Machine-learning estimates.

- Zn5Te4S (space group I-4), (102) surface: ML-r2SCAN+rVV10 ionization energy 5.59 eV
- Zn(NO3)2 (space group P4_12_12), (001) face: ML-r2SCAN+U+rVV10 ionization energy 8.10 eV
- TaNb2N5 (space group Cmc2_1), (110) face: ML-r²SCAN ionization energy 5.83 eV
- ZnCr2O6 (space group C2/m), (201) surface: ML-r²SCAN ionization energy 7.06 eV
- Ca5Si2As6 (space group Pbam), (100) face: ML-r2SCAN+rVV10 ionization energy 3.24 eV
- EuGaBBr8 (space group P-1), (010) face: ML-r2SCAN+rVV10 ionization energy 4.89 eV
- Ca4OS3 (space group R3m), (0001) face: ML-r2SCAN+rVV10 ionization energy 4.50 eV
- Sr3Br2N6Cl4 (space group C2/m), (31-2) face: ML-r²SCAN ionization energy 6.99 eV
- Cu2CdSnTe2S2 (space group C2), (100) face: ML-r²SCAN ionization energy 4.92 eV
- Ba4Sb2O9 (space group C2/c), (100) face: ML-r²SCAN ionization energy 3.76 eV
- AgB3O5 (space group P-62c), (10-10) face: ML-r²SCAN ionization energy 6.13 eV
- Ga2AsS (space group P-3m1), (0001) face: ML-r2SCAN+rVV10 ionization energy 5.49 eV